Estimates, from a fitted model

# ML-estimated energy of formation [eV/atom]; ML-estimated Young modulus [GPa]
RbMnB2H9 is -0.22 24.0
RbBiF4 is -2.6 48.0
Pr2Ge2Te3Se2S2 is -1.1 45.9
Cu2O6 is -0.17 63
Cs2NaPdCl6 is -1.7 22.1
Hf5Sc3 is -0.09 105
La2O7Pt2 is -2.2 179
Cl3OTa is -1.9 29.4
Er5Si3 is -0.8 137
CdH4O6S is -1.3 39.8
La3Ru2 (R-3) is -0.29 46.7
Zn2Si2C is 0.00 169
O7Sn2V2 is -2.2 244
Sc2Se3 is -1.9 82
BiSe0.82S0.18I is -0.36 29.2
BiCr is 0.04 78
Mn4O is -0.62 180
Zr5Ni3Sn3 is -0.68 169
CsAuCl4 (cesium tetrachloroaurate) is -1.1 13.0
Ba2ClH3 is -1.2 46.7
HgS3Si is -0.59 37.0
KNaTm2S4 is -2.1 77
Mg2Na3O6Ta (Fddd) is -2.7 171
Co2S4Ti is -0.9 123
La5N3 is -1.2 89
Os2Sr (Fd-3m) is 0.15 134
Ga3Pd is -0.41 114
CoH2O5Se is -1.0 60
Cr8S9 is -0.9 75
BiH3 is 0.28 18.6
PPdSn is -0.42 120
Na2LaVF10 is -3.4 43.5